Properties predicted by machine learning for materials that may not exist (not calculations):

Calculations on orthorhombic Zr2InSiN5 in Pbcn with ML-r2SCAN shifted to the HSE06 gap yield a photon energy at which the direct absorption coefficient reaches 10 μm⁻¹ of 3.63 eV. Calculations on tetragonal Zr2Hf3As3Se2N in I-4m2 with ML-PBEsol yield a Young's modulus (Y) of 145 GPa. With ML-r2SCAN, we obtain for tetragonal Ga4ZnPt3La2 in P-4m2 a C44 of 37.7 GPa. With ML-r2SCAN, we obtain for monoclinic HfRhSr2O6 in P2_1/c a vibrational Helmholtz free energy at 200 K of 43.3 meV/atom. Calculations on monoclinic Pd2KAsCl6 in Cc with ML-r2SCAN+rVV10 yield an E(VB) − E(VB−1) of 0.031 eV. Calculations on monoclinic ordered Ta4Se0.5S0.5 in P2_1/m with ML-r2SCAN yield a max. plasma freq. of 2.85 eV. Calculations on monoclinic Zn2Mg2NaSbO7 in C2 with ML-r2SCAN yield an amorphous limit of the lattice thermal conductivity of 1.53 W/m-K. Calculations on hexagonal In2Li5 in P-6 with ML-r2SCAN yield a K/G of 1.44. Calculations on hexagonal NiCuSe2 in P6_3/mmc with ML-r2SCAN yield a N(EF) of 0.415 per eV per atom. With ML-r2SCAN+rVV10 shifted to the HSE06 gap, we obtain for CsKGa2TcCl11 in P-1 an optical constant n at 589 nm of 1.83. With ML-r2SCAN, we obtain for orthorhombic Al3Th2Si4 in Cmce a Debye temperature TD of 360 K. With ML-r2SCAN, we obtain for NPdB in P-62m a N(EF) of 0.205 per eV per atom.